Estimates, from a fitted model

# ML-estimated C_13 [GPa]; ML-estimated shear modulus [GPa]
Sm₀.₉₈Gd₀.₀₂: 21.6 19.6
BSe: 9.4 36.2
H₁.₈₄Ge₀.₁₆ [P6₃/mmc]: 1.40 2.80
Bi₂Se₂O: 37.2 25.2
Zn4Re2O11: 55 29.9
CoMnScO₄: 129 59
I5Ge3: 10.9 9.7
BaK₂O₂: 22.9 20.0
MgZn₁.₉₂Ge₀.₀₈: 31.8 34.6
K₂₃Te₉Au₁₂: 9.6 8.9
F₂: 2.73 3.52
InO: 63 28.6
Rh₃Ge: 190 83
InSr₄Te₂PO₆: 34.2 30.3
AlClO₄: 15.5 22.6
Pt₂Zn₃F₁₄: 39.4 25.2
YCo2B2C: 130 81
Mn3In: 35.0 44.0
MnSr₂CsBr₂F₅: 27.7 20.3
IrZnBa₃O₆: 64 40.2
CSn: 82 97
NiTlBr₃: 11.5 10.1